Learned estimates of DFT results.

We ran ML-hybrid DFT (HSE06) on the V$_{Ga}$ defect in Ga$_2$YLaCa$_2$O$_8$ (P2$_1$/m) (remark: further charges may be stable) and found that its transition level above valence band (0/-1) is 1.74 eV.
When the Pb$_2$KIO$_6$ (100) surface (P2$_1$/c) (from the bulk band edges) is calculated with ML-DFT (r2SCAN), the ionization potential is 4.79 eV.
We ran ML-DFT (r2SCAN) on the Ir$_4$ScAs$_3$ (021) surface (Pmmm) and found that its adsorption energy of NH3 by r2SCAN is -1.16 eV.
When Cu$_3$Ga$_3$ZnMg$_3$S$_{10}$ (C2/c) is calculated with ML-DFT (r2SCAN), the shear modulus is 30.1 GPa.
When the BaHf–HfO$_2$ interface, with 7 interfacial O atoms per nm² is calculated with ML-DFT (r2SCAN) (remark: a learned potential made the glass; this method failed a lab check), the effective work function is 3.26 eV.
We ran ML-DFT (r2SCAN) on amorphous As62Sr21Y17 oxide (remark: a learned potential made the glass) and found that its formation energy is -2.48 eV/atom.
We ran ML-DFT (r2SCAN) on amorphous Ti76B8Si7Y9 (remark: a learned potential made the glass) and found that its density is 4.49 g/cm³.
When KC4O3N2H4I (P21/c) is calculated with ML-r2SCAN+rVV10, the bulk modulus is 15.9 GPa.
When a-Hf$_{51}$H$_{49}$ (at.%) is calculated with ML-DFT (r2SCAN) (remark: a learned potential made the glass), the density is 10.73 g/cm³.
We ran ML-r2SCAN on a learned potential's paths on In hopping between interstitial positions in In$_4$WY$_3$ (P4/mmm) (path: the easiest) and found that its migration barrier is 0.42 eV.
When AgCu2Zn3O6 (P-3m1) is calculated with ML-DD-r2SCANH with spin-orbit coupling, the predicted band gap is 0.73 eV.
When Ni$_3$YSi (P4mm) is calculated with ML-DFT (r2SCAN), the energy of formation is -0.60 eV per atom.
When AlSb/In0.6875Ga0.3125P on GaAs(001) is calculated with ML-HSE06 with spin–orbit coupling (remark: this method failed a lab check), the hole barrier from the first layer into the second is 1.10 eV.
When Au2Hg3Ge3S6 (I-4m2) is calculated with ML-r2SCAN+rVV10, the shear modulus is 10.9 GPa.
When Fe(110) on AlPO4(10−12) (berlinite structure) is calculated with ML-r2SCAN+rVV10 (remark: this method failed a lab check), the work of separation is 1.08 J/m².
When the Cu$_2$Ga$_3$ (100) surface (P4/m) is calculated with ML-DFT (r2SCAN), the work function is 4.39 eV.
When the junction between Sr$_{0.5}$Pb$_{0.5}$Zr$_{0.75}$Ti$_{0.25}$O$_3$ and KTa$_x$Sb$_{1-x}$O$_3$ (x = 0.5) grown on SrTiO$_3$(001) is calculated with an ML model of a dielectric-dependent hybrid with spin–orbit coupling (remark: this method failed a lab check), the hole barrier from the first layer into the second is 1.64 eV.
When In migration by the vacancy mechanism in SiIn3 (P-6m2) (path: the easiest) is calculated with ML-r2SCAN on a learned potential's paths, the migration barrier is 0.24 eV.
We ran ML-DFT (r2SCAN) on TeC$_8$ (Cmce) and found that its plasma frequency is 3.58 eV.
When the (0001) surface of BiTa3 (P63/mmc) is calculated with ML-DFT (r2SCAN), the work function is 4.27 eV.
We ran ML-r2SCAN+rVV10 with HSE06 band edges on Pnma NiGe(001) on Pm-3m CsPbF3(100) (remark: this method failed a lab check) and found that its electron barrier is 1.44 eV.
When the (120) surface of Ti3AlSiMo (Pmc21) is calculated with ML-DFT (r2SCAN), the surface energy is 2.25 J/m².
We ran ML-r2SCAN+rVV10 on Al3Sc(111) on N-ended Ta2N(−12−11) (ε-Fe2N structure) (remark: this method failed a lab check) and found that its work of separation is 2.88 J/m².
We ran ML-r2SCAN+rVV10 on B$_9$H$_{10}$F$_2$O (P$\bar{1}$) and found that its mean electron mass is 4.6 electron masses.